Estimates, from a fitted model

# ML-estimated band gap [eV]; ML-estimated highest optical phonon frequency [cm^-1]; ML-estimated H_V [GPa]
Sr<sub>2</sub>VLiS<sub>5</sub>, 1.54, 515, 2.7
Na<sub>0.07</sub>K<sub>0.93</sub>AsSe<sub>2</sub> (Cc), 1.85, 280, 0.72
Ba1.6758Zn0.0882H2.529I, 3.17, 928, 1.8
NdAgS<sub>2</sub>, 2.15, 275, 1.6
Mg0.31Cu0.69Cr2O4, 2.09, 686, 12
B0.5Ga0.5N, 4.84, 1038, 24
RbTmSe<sub>2</sub>, 3.19, 182, 1.6
Rb<sub>2</sub>GeB<sub>4</sub>P<sub>9</sub>, 1.74, 917, 6.5